Machine-learning estimates, not calculations

PdCu3(111) on top of rhombohedral Ga2O3(10-11) by ML-predicted r²SCAN+rVV10 (remark: this method failed a lab check: work of separation) -> interfacial work of separation 1.72 J/m2
Ni(111) on top of tetragonal YSi2(103) by ML-predicted r²SCAN+rVV10 -> interfacial work of separation 3.29 J/m2
Pm-3m TbHg(100) on I41/a BaWO4(001) by ML-predicted r²SCAN+rVV10 (remark: this method failed a lab check: work of separation) -> interfacial work of separation 1.39 J/m2
ErAs(100) on top of Ta2B(001) by ML-predicted r²SCAN+rVV10 -> interfacial work of separation 3.04 J/m2
MgB2(0001) on top of BaS(100) by ML-predicted r²SCAN+rVV10 (remark: this method failed a lab check: work of separation) -> interfacial work of separation 0.77 J/m2
V2GaC(0001) on top of YRh2(110) by ML-predicted r²SCAN+rVV10 -> interfacial work of separation 4.55 J/m2
hexagonal CdSe(0001)A on top of SrMg2Bi2(0001) by ML-predicted r²SCAN+rVV10 -> interfacial work of separation 0.7 J/m2
Cmcm Fe3Al2Si4(010) on I41md NbAs(001) by ML-predicted r²SCAN+rVV10 -> interfacial work of separation 4.52 J/m2
AlB2-type YSi2(11-20) on top of SrZn2P2(0001) by ML-predicted r²SCAN+rVV10 (remark: this method failed a lab check: work of separation) -> interfacial work of separation 1.45 J/m2
P42/mnm MgF2(100) on Pm-3m KMgF3(100) by ML-predicted r²SCAN+rVV10 -> interfacial work of separation 0.55 J/m2
SrNb4O6(001) on top of PdCoO2(01-12) by ML-predicted r²SCAN+rVV10 -> interfacial work of separation 1.82 J/m2
hexagonal C(0001) on top of cubic CdS(110) by ML-predicted r²SCAN+rVV10 (remark: this method failed a lab check: work of separation) -> interfacial work of separation 0.3 J/m2
NiSb(10-10) on top of Y3Ge4(001) by ML-predicted r²SCAN+rVV10 -> interfacial work of separation 1.69 J/m2
HoTl(111) on top of Nb(110) by ML-predicted r²SCAN+rVV10 -> interfacial work of separation 2.75 J/m2
F-43m ScPdSb(110) on R-3m RbLaS2(10-14) by ML-predicted r²SCAN+rVV10 -> interfacial work of separation 0.85 J/m2
GdTaO4(001) on top of Ge2ON2(110) by ML-predicted r²SCAN+rVV10 -> interfacial work of separation 2.1 J/m2
PtTe(0001) on top of Bi4O7(010) by ML-predicted r²SCAN+rVV10 (remark: this method failed a lab check: work of separation) -> interfacial work of separation 0.33 J/m2
Cr2AlC(0001) on top of TbVO4(100) by ML-predicted r²SCAN+rVV10 (remark: this method failed a lab check: work of separation) -> interfacial work of separation 1.88 J/m2
Na2Te(111) on top of Sn2S3(001) by ML-predicted r²SCAN+rVV10 -> interfacial work of separation 0.3 J/m2
Nb3Au(100) on top of NiSi2(110) by ML-predicted r²SCAN+rVV10 -> interfacial work of separation 3.43 J/m2
DyH2(111) on top of Ta3B2(100) by ML-predicted r²SCAN+rVV10 -> interfacial work of separation 2.73 J/m2
P4/nmm InBi(001) on Fm-3m ThGe(100) by ML-predicted r²SCAN+rVV10 -> interfacial work of separation 0.85 J/m2
Pnma Cr3C2(001) on Pm-3m TaIr3(100) by ML-predicted r²SCAN+rVV10 -> interfacial work of separation 6.21 J/m2
P63/mmc Be(0001) on R-3c Al2O3(11-23) by ML-predicted r²SCAN+rVV10 (remark: this method failed a lab check: work of separation) -> interfacial work of separation 1.46 J/m2